# Properties predicted by machine learning for real and hypothetical materials (not simulated directly)

Compound, Symmetry, Case, Theory, Result
cubic TiSb12O20, I23, T = 300 K, ML-DFT-r2SCAN, isotopically pure lattice thermal conductivity 1.06 W/m-K
ZnAlON, P-3m1, -, ML-DFT-r2SCAN, "average lattice thermal conductivity κL at 300 K without isotope scattering (Boltzmann transport equation, r2SCAN) 39 W/m-K"